# Machine-learning estimates

Q: What does ML-r2SCAN give for Pa4Al6Pd6O31 (Cmcm)?
A: The αh is 3.10.

Task: estimate the ML-r2SCAN result for silver hexafluorogermanate (P21/c).
Answer: αh 18.3

Task: estimate the ML-r2SCAN result for Sc2La4O9 (Cmmm).
Answer: αh 5.0

Task: estimate the ML-r2SCAN result for BaBPO5 (P3121).
Answer: αh 6.1

Task: estimate the ML-r2SCAN result for monocalcium gallate (P-42m).
Answer: αh 6.7

Q: What does ML-r2SCAN give for Sb2O(SeO4)2 (P41212)?
A: The αh is 7.1.

Task: estimate the ML-r2SCAN+rVV10 and r2SCAN result for Hf2P6Se12S3 (Pm).
Answer: αh 0.90

Q: What does ML-r2SCAN give for K5La4Si4O16F (I-4)?
A: The αh is 10.5.